# Properties predicted by machine learning for materials that may not exist (not simulated directly)

When tetragonal ZrV$_2$Sn$_2$ intermetallic (P4/mbm, tetragonal) is calculated with ML-r2SCAN, the mean sound speed is 3.11 km/s.